Estimates, from a fitted model

Columns: ML-estimated thermal conductivity κ [W/(m K)]; ML-estimated highest phonon frequency [wavenumbers]; ML-estimated formation enthalpy [eV/atom]; ML-estimated melting temperature T_m [K]
HfTiBi 11, 236, -0.39, 1784
Fe2Pd3O8 6.7, 639, -0.95, 1327
Ce3K2S19Y9 1.4, 356, -2.35, 1855
O21Pb6Y10 2.1, 609, -2.94, 1808
Cu3NbS3.91Se0.09 3.8, 432, -0.71, 1414
Mg3Te4Zn 4.2, 272, -0.94, 1380
BeSb2Si 38, 510, -0.01, 1202
Cs3Dy3Al4Cd3Te15 0.55, 294, -1.02, 1240
STe 1.9, 316, 0.00, 589
BaBi2C2O8 1.0, 1387, -1.81, 1190
Cs2F8GdLu 1.7, 461, -3.95, 1244
Sc0.92Al0.08N 11, 569, -2.09, 2810
NaTe2Yb 1.3, 147, -1.42, 1370
Si2.9Ge0.1Cl3.71O0.22 1.4, 776, -0.98, 483
Si0.05Ge2.95Cl3.71O0.22 0.70, 590, -0.81, 392
NbTe3.97Cu3Se0.03 3.0, 262, -0.34, 1241